Estimates, from a fitted model

Columns: ML-estimated band gap energy [electron volts]; ML-estimated elastic modulus [GPa]
Sr(OLi)2·Li2O: 6.3, 140
triclinic Cu₀.₀₅Ag₀.₉₅BiP₂S₆ [P1̄]: 1.6, 43
Li₃Ca₄AlH₁₄: 4.1, 80
Tm2Cd6Si3Ge3Sb14: 0.47, 60
Rb₂SnBr₅.₃₉I₀.₆₁: 2.2, 16
cubic AgBr₀.₀₂I₀.₉₈ [Im3̄m]: 2.6, 19
rhombohedral Cs₂LiYI₆ [R3̄m]: 4.1, 18
GaCl: 2.9, 25
trigonal K₁.₉Rb₀.₁Mg₂Si₂O₇ [P3̄1m]: 6.9, 120
Bi₀.₉₉Sb₀.₀₁Sc₃B₄O₁₂: 4.0, 150
ZnNi₁.₄Mn₀.₆O₄: 1.5, 180
CaY0.5Sc0.5AgTe3: 1.1, 53
FeTe0.46Se0.54: 0.63, 50
Zr₀.₇Ti₀.₃S₃: 1.5, 65
orthorhombic Cs₃Ag₀.₉₆Na₀.₀₄O₂ [P2₁2₁2₁]: 2.2, 23
KScSiS₄: 2.8, 42
monoclinic OsSbS₀.₉₄Hf₀.₀₆ [P2₁/c]: 1.0, 230
Cs₂LiGdF₆: 8.6, 47
KBi: 0.20, 21
GaAs₀.₉Sb₀.₁: 1.1, 110
Fe₀.₉₂Ni₀.₀₈P₂: 0.26, 340
orthorhombic Al₀.₉₈In₀.₀₂Se [Pnnm]: 2.4, 42
orthorhombic KAgTe [Pnma]: 1.5, 34
Be₀.₁₆Zn₀.₈₄Se: 3.0, 80